Estimates, from a fitted model

ML-estimated volume modulus [GPa]:
Na2Ca3Nb2O9 | 85
Rb0.98K0.02F | 27.7
Na3TbSi2O7 | 77
Rb2NiMo2O8 | 32.7
LaNO4 | 71
SrTi4Ni3O12 | 200
Br2HgP4O12 | 31.5
Ba8GaCu3.01Ge41.99 | 54